Surrogate-model predictions

Formula  Symmetry  Case  Functional  Result
SiC  P63mc  He migration by the interstitial mechanism, 4H, charge +2  estimated r2SCAN  migration barrier 2.08 eV
fluorite CaF2  -  Ni(i) in the +1 charge state  ML-r2SCAN  hopping barrier for long-range diffusion 1.52 eV